Machine-learning estimates for materials that may not exist (not first-principles results)

P-3m1 TiSe2(0001) on P4mm BaTiO3(110) was studied in ML-r²SCAN+rVV10 with HSE06 band edges (remark: this method failed a lab check), where its electron barrier equals 1.76 eV.
N(O) in NaTlO (C2/m) (in the growth that favours it most) was studied in ML-r²SCAN with HSE06 band edges (remark: further charges may be stable), where its formation energy with Fermi level in mid gap equals 3.34 eV.
Within ML-r²SCAN+U, CoF2 (cobalt fluoride) (C2/m) (at 300 K) is found to have an isotopically pure lattice thermal conductivity of 7.6 W/(m K).
Within ML-r²SCAN+rVV10, amorphous N88Al9H3 at 2.803 g/cm³ (remark: a learned potential made the glass) is found to have a Young's modulus of 301 GPa.